Estimated by a model fitted to DFT

Within ML-estimated HSE06, a nearest-neighbor pair of Mg in place of one Zn atom and Lu at a Ga site in crystalline InGaZnO4, with Ga and Zn ordered in rows (remark: shallow levels aren't counted) is found to have a +1/0 charge-state transition energy above the VBM of 0.1 eV.
Within ML-estimated HSE06, the O_N-O_i complex in wurtzite GaN (remark: shallow levels aren't counted) is found to have a CBM-referenced depth of ε(+1/-1) of 1.49 eV.
Within surrogate HSE06, Sb in place of one Si atom next to Sb on the Si site in 4H-SiC is found to have a binding energy (positive if they attract) (Fermi level at the valence band's top) of -0.54 eV.
Within ML-HSE06, a nearest-neighbor pair of scandium on the zirconium site and indium replacing a zirconium atom in baddeleyite (ZrO2) (remark: shallow levels aren't counted) is found to have a transition level above valence band (0/-2) of 1.17 eV.
Substitutional tellurium on the oxygen sublattice paired with an Y_Ga substitution in β-Ga2O3 was studied in surrogate HSE06 (remark: shallow levels aren't counted), where its ε(+2/0) − E_V equals 1.74 eV.
The Al_Si-La_Si complex in β-Si3N4 (space group P63/m) was studied in ML-estimated HSE06 (remark: shallow levels aren't counted), where its ε(-1/-2) above the valence band maximum equals 2.11 eV.
Within estimated HSE06, the Hf-on-Cu substitution directly beside one C atom in place of a host Cu atom in cuprite Cu2O (remark: shallow levels aren't counted) is found to have an energy of the +2/+1 transition above the valence band top of 0.53 eV.
The Al_Si-Mo_Si complex in silicon was studied in ML-HSE06, where its binding energy (Fermi level at mid-gap) equals 1.18 eV.
Nb on Ti moving with a neighbouring V_Ti in TiC (rock-salt) was studied in estimated r2SCAN, where its kinetic barrier to long-range diffusion equals 5.5 eV.
Within ML-predicted HSE06, Nb on the Hf sublattice with Ti at a site normally held by Hf as its nearest neighbour in monoclinic HfO2 is found to have a binding energy (positive if they attract) (Nb_Hf(0) + Ti_Hf(-1) → Nb_Hf–Ti_Hf(-1)) of 0.09 eV.
The 1NN complex of Ti at a site normally held by Ga with substitutional Zr on the Ga site in zinc-blende GaP was studied in surrogate HSE06 (remark: shallow levels aren't counted), where its charge transition level (0/-1) below the conduction band minimum equals 0.1 eV.
A nearest-neighbor pair of a F_i interstitial and a Ga atom occupying an O site in Hf0.5Zr0.5O2 in hafnia's polar orthorhombic form, with Hf and Zr in alternate (001) planes was studied in ML-estimated HSE06 (remark: shallow levels aren't counted), where its charge transition level (-2/-3) below the conduction band minimum equals 1.06 eV.
F at a site normally held by O and C at a site normally held by O side by side in MgO (space group Fm-3m) was studied in surrogate HSE06, where its neutral-state association energy equals 3.68 eV.
Cr in interstitial configuration carrying total charge +3 in rhombohedral LaAlO3 was studied in ML-estimated r2SCAN, where its diffusion barrier equals 2.08 eV.
An indium atom occupying a zinc site next to a fluorine interstitial in wurtzite ZnO (space group P63mc) was studied in ML-predicted HSE06, where its association energy for In_Zn(+1) + F_i(0) → In_Zn–F_i(+1) equals 0.14 eV.
Within estimated HSE06, substitutional Ca on the In site directly beside an interstitial F atom in bixbyite In2O3 (space group Ia-3) is found to have a binding energy of the neutral pair of 0.84 eV.
Be at a site normally held by Si next to Ge on the Si sublattice in α-quartz SiO2 (space group P3221) was studied in ML-HSE06 (remark: shallow levels aren't counted), where its ε(+1/0) − E_V equals 0.39 eV.
Lu substituting for Be and I occupying one O site side by side in wurtzite BeO (space group P63mc) was studied in surrogate HSE06, where its energy lowering upon pairing, I_O(+2) + Lu_Be(+1) → I_O–Lu_Be(+3) equals -0.5 eV.
Within ML-estimated r2SCAN, mobile interstitial Cr [0] in GaAs (zinc-blende) is found to have a migration barrier of 0.6 eV.
Substitutional Be on the C site as a nearest neighbour of K at an interstitial site in diamond (C) was studied in surrogate HSE06, where its binding energy for Be_C(0) + K_i(+1) → Be_C–K_i(+1) equals 2.2 eV.
S migration by the vacancy mechanism in CdTe (space group F-43m) (zinc-blende, on Te's site, paired with a vacancy of Te, charge +2) was studied in ML-predicted r2SCAN, where its migration barrier equals 1.15 eV.
Within ML-HSE06, S on Si's site next to interstitial O in SiGe, ordered as zinc blende (the real alloy is random) (remark: shallow levels aren't counted) is found to have a ε(+2/+1) referenced to the valence band edge of 0.41 eV.
Within ML-estimated r2SCAN, interstitial Cr [+1] in GeO2 (space group P3121) (α-quartz) is found to have a hopping barrier for long-range diffusion of 0.35 eV.
An extra, interstitial Na atom beside Sn substituting for Ge in diamond-cubic Ge was studied in ML-predicted HSE06, where its binding energy with the Fermi level at the conduction band's bottom equals 0.04 eV.